A fitted model's guesses for known or invented materials (not first-principles results):

formula & space group & system & functional & remark & result \\
\hline
CaBi2O6 & P-31m & - & ML-r2SCAN meta-GGA & - & direction-averaged coefficient of linear thermal expansion (CLTE) at 300 K 7.7 ×10⁻⁶ K⁻¹ \\
monoclinic MoTeO6 & P2/c, monoclinic & - & ML-r2SCAN+U & - & predicted band-gap energy 2.16 eV \\
Ga2O3 & Ia-3 & (111) surface & ML-r2SCAN+rVV10 & - & surface formation energy 1.28 J/m² \\
ZnxCd1−xSe (x = 0.3125)/AlAs1−xSbx (x = 0.375) heterojunction, (001) orientation, at the in-plane lattice constant of In0.5Al0.5As & - & - & ML-HSE06 + spin-orbit coupling & this method failed a lab check & valence band discontinuity ΔEv (positive if higher in Zn0.3125Cd0.6875Se) -0.87 eV \\
monoclinic Ba2SnS5 & P2_1/c, monoclinic & - & ML-r2SCAN+rVV10 & without LO-TO splitting & top zone-centre optical mode 451 cm-1 \\
YNi3 on BAs(001) & - & - & ML-r2SCAN with HSE06 band edges & this method failed a lab check & n-type Schottky barrier height 1.13 eV \\
amorphous Al0.54Ge0.21Y0.21Ti0.04O1.62 & - & - & ML-r2SCAN+rVV10 & a learned potential made the glass & dens. 3.99 g/cc \\
monoclinic Bi3SbTe6 & P2_1/m, monoclinic & interstitial nitrogen & an ML model of the study of a defect (r2SCAN+rVV10, against HSE06's band edges) & further charges may be stable & formation energy of the defect with the Fermi level at mid-gap, under growth conditions that favour it 2.98 eV \\
ScAg4/InP (001) stack & - & - & ML-r2SCAN meta-GGA & - & specific interface energy γi 0.08 J/m² \\
amorphous P0.51Mg0.49O1.76 & - & - & ML-r2SCAN+rVV10 & a learned potential made the glass & elastic modulus 74 GPa \\
rhombohedral Y5Hf2N6F2(0001) surface & R-3m, rhombohedral & - & ML-r2SCAN meta-GGA & - & WF 2.66 eV \\
hexagonal Nb2RuPd3 & P6_3/mmc, hexagonal & - & ML-r2SCAN meta-GGA & - & resistivity ρ at 300 K 64 μΩ-cm \\
orthorhombic RbAsSe2 & Pbcm, orthorhombic & - & ML-r2SCAN meta-GGA & - & electron effective mass 0.70 m_0 \\
monoclinic BaMgCrSn2SeO12 & P2_1/m, monoclinic & temperature: 300 & ML-r2SCAN meta-GGA & - & direction-averaged phonon thermal conductivity of the isotopically pure crystal at 300 K from the Boltzmann transport equation with r2SCAN 3.15 W/(m·K) \\
amorphous Ta0.55Si0.27La0.18O2.19 & - & - & ML-r2SCAN meta-GGA & a learned potential made the glass & formation energy E_f -3.10 eV per atom \\
trigonal Li4Ag4Ge(11-20) surface & P-3m1, trigonal & - & ML-r2SCAN meta-GGA & - & WF 3.62 eV \\
amorphous Te0.79Ge0.21 & - & - & ML-r2SCAN+D3 & a learned potential made the glass & formation energy E_f 0.08 eV per atom \\
triclinic TiMn2In2Bi3O12 & P-1, triclinic & - & ML-HSE06 hybrid DFT & - & optical permittivity ε_opt 5.64 \\
orthorhombic Hf3TiNbN6(001) surface & Cmcm, orthorhombic & - & ML-r2SCAN meta-GGA & - & surface formation energy 1.73 J/m² \\
monoclinic IrYSn4 & C2/m, monoclinic & - & ML-r2SCAN meta-GGA & - & E_f -0.41 eV per atom \\
orthorhombic MgZnBeS3(110) surface & Pna2_1, orthorhombic & - & ML-r2SCAN+rVV10 & - & VBM depth below vacuum 6.70 eV \\
hexagonal Lu2SiS5 & P6_3/m, hexagonal & neutral sulfur vacancy, under sulfur-rich conditions & ML-r2SCAN meta-GGA & - & defect formation enthalpy ΔHf 2.86 eV \\
orthorhombic ZnNi3Pd20 & Immm, orthorhombic & - & ML-r2SCAN meta-GGA & - & E_f -0.04 eV per atom \\
orthorhombic Y4Co(100) surface & Fdd2, orthorhombic & - & ML-r2SCAN meta-GGA & - & surface formation energy 0.95 J/m² \\